Output of a DFT surrogate for materials that may not exist (not first-principles results).

Formula; Symmetry; System; Functional; Remark; Result
orthorhombic Na4PbAs2Se8(100); Ibam; -; ML-r2SCAN+rVV10; -; surface energy 0.31 J/m2
GaAs1−xSbx (x = 0.5625)/InAs1−xPx (x = 0.5625) heterojunction (substrate: In0.75Al0.25As(001)); -; -; ML-HSE06+SOC; this method failed a lab check; conduction-band edge of InAs0.4375P0.5625 above that of GaAs0.4375Sb0.5625 -0.29 eV
In0.6875Ga0.3125As0.5Sb0.5/CdS1−xSex (x = 0.375) heterojunction (substrate: InAs0.4375Sb0.5625(001)); -; -; ML-HSE06+SOC; this method failed a lab check; valence-band edge of In0.6875Ga0.3125As0.5Sb0.5 above that of CdS0.625Se0.375 1.18 eV
Ge17As11Ag72 metallic glass; -; -; ML-r2SCAN+rVV10; a learned potential made the glass; Young's modulus (Y) 52.3 GPa
amorphous As54Ge10Ga7Te29; -; -; ML-DFT-HSE06; a learned potential made the glass; predicted E_g (without band tails) 1.48 eV
amorphous 60.6SiO2-17.6Ta2O5-18.2HfO2-3.6Al2O3 (mol%); -; -; ML-DFT-r2SCAN; a learned potential made the glass; ε_s 8.0
amorphous Ge92Ta8 oxide; -; -; ML-DFT-r2SCAN; a learned potential made the glass; ε_s 6.34
Ta with Hg in solid solution (700 K); -; -; ML-DFT-r2SCAN; -; free energy of grain boundary segregation -0.49 eV
Ti2AlN on Ge(001); -; -; ML-DFT-r2SCAN; -; interfacial energy per unit area (γ_int) -0.28 J/m2
InAs0.625P0.1875Sb0.1875/AlAs1−xSbx (x = 0.9375) heterojunction (substrate: ZnTe(001)); -; -; ML-HSE06+SOC; this method failed a lab check; conduction-band edge of AlAs0.0625Sb0.9375 above that of InAs0.625P0.1875Sb0.1875 1.26 eV
amorphous 92.2HfO2-3.6Ta2O5-4.1SiO2 (mol%); -; -; ML-r2SCAN+rVV10; a learned potential made the glass; mass density ρ_m 9.14 g/cm3
monoclinic Y4N2Te2S; C2/m; -; ML-DFT-r2SCAN; -; clamped-ion dielectric permittivity ε(∞) 7.45
V2SiO4; Imma; -; ML-DFT-r2SCAN; -; bulk modulus K 187 GPa
Zr(0001) on HfSiO4(100) (zircon structure); -; -; ML-r2SCAN+rVV10 with HSE06 band edges; -; E_c − E_F at the interface 2.19 eV
monoclinic LaCoSi(10-2); P21/c; -; ML-RPBE; -; ΔE_N (RPBE) -1.00 eV
rhombohedral Sr3SnSe3S(0001); R3m; -; ML-DFT-r2SCAN; -; surface energy 0.27 J/m2
amorphous 61.6ZrO2-11La2O3-22.1HfO2-5.2Nb2O5 (mol%); -; -; ML-DFT-r2SCAN; a learned potential made the glass; ε_s 23.4
tetragonal YGa3O6; I41/acd; -; ML-HSE06, on the structure from r2SCAN+U; -; HSE06 electronic dielectric constant 3.63
rhombohedral ordered BaSe0.5Te0.5; R-3m; -; ML-r2SCAN and r2SCAN+rVV10; -; clamped-ion dielectric permittivity ε(∞) 5.07
CdxMg1−xTe (x = 0.3125)/Hg0.375Cd0.625S0.25Te0.75 heterojunction (substrate: CdTe(001)); -; -; ML-HSE06+SOC; this method failed a lab check; conduction-band edge of Hg0.375Cd0.625S0.25Te0.75 above that of Cd0.3125Mg0.6875Te -1.32 eV
Cu2InAlTe4; I-4; Ho on Cu's site; an ML model of the study of a defect (r2SCAN+rVV10, against HSE06's band edges); further charges may be stable; defect formation energy (DFE) with E_F at the center of the band gap, under defect-favoring growth conditions 2.85 eV
orthorhombic NaMoO2(AsO4); Fddd; -; ML-DFT-r2SCAN; -; low-frequency dielectric constant 10.5
Ga4As3P; Pmm2; In on Ga's site; ML-r2SCAN+rVV10 with HSE06 band edges; further charges may be stable; (+/0) CTL above the VBM 0.01 eV
monoclinic ordered Zr1.75Ti0.25Mn5FeB2; P2; -; ML-DFT-r2SCAN; -; G-modulus 104 GPa